Estimates, from a fitted model

Columns: ML-estimated lattice thermal conductivity [W m⁻¹ K⁻¹]; ML-estimated volume per atom [Å³]; ML-estimated Debye temperature [K]
K3LaAs2 is 0.93 34.0 200
Sb4As5Se is 1.53 25.1 220
Ga6Fe3Ni6Ir2Pt2 is 3.16 12.93 280
VFeCd is 10.2 15.17 340
CsPt2Te0.6Se2.4 is 1.76 28.6 130
Al2EuP2 (space group P63/mmc) is 8.0 22.3 370
Rb2Cd5P4 (space group Cmcm) is 1.46 25.6 220
YP3N6 is 9.7 11.25 630
Mn5Al2Sb6 is 2.89 22.6 260
AlO is 31.3 12.22 660
EuCu2Te2 is 1.24 24.4 180
Dy0.85Si0.15Sb is 2.74 27.7 230
Ba3InSb3 is 0.74 38.3 170
TaFeSn is 5.9 18.00 320
NdPRh is 4.26 19.22 270
CePt0.03Pd2.97S4 is 3.82 18.72 270
Mg2.5Co11.5Sb7 (space group P-6) is 2.70 15.61 330
Ba5Al2P6 is 1.33 29.2 260
Ba0.92FeRh3Sb12.04 is 1.70 24.3 250
YbCu8P4 is 1.33 13.78 290
CuBTe2 is 8.2 21.4 280
Nd3.8Ce0.2Bi3 (space group I-43d) is 1.90 31.1 180
Gd26Rh8In9 is 1.68 26.4 180
ErSSi is 7.5 20.2 360
Eu2Fe3N4 is 9.2 12.69 400
CsGeTe3 is 0.474 39.0 120